At the ML-r2SCAN meta-GGA level, the (130) surface of Ta3ZnO (Cmcm) shows a work function of 4.1 eV. According to ML-HSE06 hybrid DFT, AgCrF6 (P-1, triclinic) has an electronic permittivity of 3.2. At the ML-r2SCAN+rVV10 level, the CuZn (110)–1L antimony telluride interface shows a unrelaxed work of separation of 0.8 J/m². At the ML-HSE06 + SOC level, the interface of InAlAs (In content 93.75%) with ZnCdS (Zn content 6.25%) grown on InP(001) (remark: this method failed a lab check) shows a hole barrier from the first layer into the second of 1.4 eV.